Surrogate-model predictions (not calculations)

- orthorhombic Ag2HgHfSe2S2 in No. 42: ML-DFT (r2SCAN) C66 7.5 GPa
- triclinic gallium orthoniobate in No. 2: ML-DFT (r2SCAN) C66 66.2 GPa
- tetragonal Ti2Co4GaAl in No. 123: ML-DFT (r2SCAN) C66 92.5 GPa
- Sc3NP in Cmcm: ML-DFT (r2SCAN) C66 100.6 GPa
- tetragonal VSi in No. 88: ML-DFT (r2SCAN) C66 111.9 GPa
- orthorhombic vanadium monoboride in No. 62: ML-DFT (r2SCAN) C66 255.0 GPa
- triclinic SbVO(PO4) in No. 2: ML-r²SCAN+U C66 40.0 GPa
- VMo3RhSe2S4 in C2/m: ML-DFT (r2SCAN) C66 54.4 GPa
- SrBa3Te4 in P4/mmm: ML-r²SCAN+rVV10 C66 33.0 GPa
- tetragonal HfZrMo2Ge2 in No. 107: ML-DFT (r2SCAN) C66 151.7 GPa
- orthorhombic Be2AsN3 in No. 36: ML-DFT (r2SCAN) C66 146.1 GPa
- tetragonal Ba2Cu in No. 139: ML-r²SCAN+rVV10 C66 10.0 GPa